Estimates, from a fitted model

# ML-estimated H_V [gigapascals]
Ni₀.₄Fe₀.₄Cr₀.₁₆B₀.₀₄: 3.28
Ti₂Al₁₂SnC₁₀: 9.5
orthorhombic PbZnRh (#62): 2.96
SmGaIr: 6.1
Mn2LuGa2: 4.71
HfBeCO₅: 8.1
Rb4PrH: 0.357
Co₀.₇Cu₂.₃O₄: 6.2
IrFe₂Sn: 4.55
SmAg₃B: 2.94
CaIr₄P₄: 11.4
Sc₂.₂₉Cr₀.₃P₀.₄₀₅₉V₀.₀₀₄₁O₅: 10.6
YCo: 2.63
Al₀.₄₂In₀.₄₂Te: 1.44
Sc2SeO2: 7.0
hexagonal Fe₇Si₃ (#186): 8.0
Au₇P₃: 1.91
Cu₃BS₃: 3.53
Cd₈Cu₅: 3.65
Bi₂Cu: 1.87
Ag₃Br₇Ti: 0.80
ErCo14Mo12: 10.0
Hf₃Si₄: 11.3
SrB₂Pb₂O₆: 3.75